{"formula": "Re(0001) on BaSO4(100) (baryte structure)", "xc": "ML-r2SCAN+rVV10 with HSE06 band edges", "electron barrier [eV]": 3.21}
{"formula": "Na(110) on a Ta2O5(110) substrate", "xc": "ML-r2SCAN+rVV10 with HSE06 band edges", "electron barrier [eV]": 0.60}
{"formula": "Sn(100) on a SrF2(110) substrate", "xc": "ML-r2SCAN+rVV10 with HSE06 band edges", "electron barrier [eV]": 3.90}
{"formula": "CuZn(110) on a rutile-type SiO2(100) substrate", "xc": "ML-r2SCAN+rVV10 with HSE06 band edges", "electron barrier [eV]": 2.44}
{"formula": "Ir(001) on a La2SiO5(100) substrate", "xc": "ML-r2SCAN+rVV10 with HSE06 band edges", "electron barrier [eV]": 3.29}
{"formula": "Re(0001) on a Sn-terminated SrSnO3(010) substrate", "xc": "ML-r2SCAN+rVV10 with HSE06 band edges", "electron barrier [eV]": 0.72}
{"formula": "Pt(111) on a Ti-terminated CaTiO3(010) substrate", "xc": "ML-r2SCAN+rVV10 with HSE06 band edges", "electron barrier [eV]": 1.11}
{"formula": "Ce(001) on a Bi2O3(010) substrate", "xc": "ML-r2SCAN+rVV10 with HSE06 band edges", "electron barrier [eV]": 0.82}
{"formula": "Ga(010) on a Si2N2O(110) substrate", "xc": "ML-r2SCAN+rVV10 with HSE06 band edges", "electron barrier [eV]": 4.02}
{"formula": "Cu(111) on BAs(110) (zinc blende structure)", "xc": "ML-r2SCAN+rVV10 with HSE06 band edges", "electron barrier [eV]": 1.46}
{"formula": "CuAu(101) on a rutile-type SiO2(100) substrate", "xc": "ML-r2SCAN+rVV10 with HSE06 band edges", "electron barrier [eV]": 2.58}
{"formula": "Ni(111) on a La-terminated La2SiO5(010) substrate", "xc": "ML-r2SCAN+rVV10 with HSE06 band edges", "electron barrier [eV]": 2.52}
{"formula": "Fe(110) on a KCl(001) substrate", "xc": "ML-r2SCAN+rVV10 with HSE06 band edges", "electron barrier [eV]": 2.33}
{"formula": "Cu(111) on a CaZrO3(001) substrate", "xc": "ML-r2SCAN+rVV10 with HSE06 band edges", "electron barrier [eV]": 1.91}
{"formula": "Fe(110) on Zr-ended SrZrO3(101) (orthorhombic perovskite structure)", "xc": "ML-r2SCAN+rVV10 with HSE06 band edges", "electron barrier [eV]": 1.85}
{"formula": "Ir(111) on YF3(001) (β-YF3 structure)", "xc": "ML-r2SCAN+rVV10 with HSE06 band edges", "electron barrier [eV]": 5.06}
{"formula": "Tl(0001) on a LiTaO3(11−20) substrate", "xc": "ML-r2SCAN+rVV10 with HSE06 band edges", "electron barrier [eV]": 0.88}
{"formula": "Fe(110) on an YOF(0001) substrate", "xc": "ML-r2SCAN+rVV10 with HSE06 band edges", "electron barrier [eV]": 2.73}
{"formula": "RuAl(110) on a TiO2-terminated SrTiO3(001) substrate", "xc": "ML-r2SCAN+rVV10 with HSE06 band edges", "electron barrier [eV]": 0.33}
{"formula": "Zr(0001) on Li-ended LiAlO2(101) (γ-LiAlO2 structure)", "xc": "ML-r2SCAN+rVV10 with HSE06 band edges", "electron barrier [eV]": 1.46}
{"formula": "Al(001) on a Sr2TiO4(001) substrate", "xc": "ML-r2SCAN+rVV10 with HSE06 band edges", "electron barrier [eV]": -0.16}
{"formula": "Be(0001) on a MgF2(110) substrate", "xc": "ML-r2SCAN+rVV10 with HSE06 band edges", "electron barrier [eV]": 3.21}
{"formula": "Ni(111) on BaWO4(001) (scheelite structure)", "xc": "ML-r2SCAN+rVV10 with HSE06 band edges", "electron barrier [eV]": 2.07}
{"formula": "Rh(001) on a bixbyite-type In2O3(110) substrate", "xc": "ML-r2SCAN+rVV10 with HSE06 band edges", "electron barrier [eV]": 0.00}
{"formula": "CuPd(110) on a Mg2SiO4(100) substrate", "xc": "ML-r2SCAN+rVV10 with HSE06 band edges", "electron barrier [eV]": 3.84}
{"formula": "Sn(100) on a ScN(001) substrate", "xc": "ML-r2SCAN+rVV10 with HSE06 band edges", "electron barrier [eV]": -0.35}
{"formula": "Pb(111) on TiO2(001) (brookite structure)", "xc": "ML-r2SCAN+rVV10 with HSE06 band edges", "electron barrier [eV]": 0.43}
{"formula": "Au(111) on a ScPO4(100) substrate", "xc": "ML-r2SCAN+rVV10 with HSE06 band edges", "electron barrier [eV]": 2.59}
{"formula": "Hf(0001) on a LiF(001) substrate", "xc": "ML-r2SCAN+rVV10 with HSE06 band edges", "electron barrier [eV]": 4.86}
{"formula": "CuAu(101) on Al2O3(01−12) (corundum structure)", "xc": "ML-r2SCAN+rVV10 with HSE06 band edges", "electron barrier [eV]": 4.38}
{"formula": "In(101) on a LiAlO2(100) substrate", "xc": "ML-r2SCAN+rVV10 with HSE06 band edges", "electron barrier [eV]": 2.12}
{"formula": "NiAl(110) on a ZnWO4(010) substrate", "xc": "ML-r2SCAN+rVV10 with HSE06 band edges", "electron barrier [eV]": 0.41}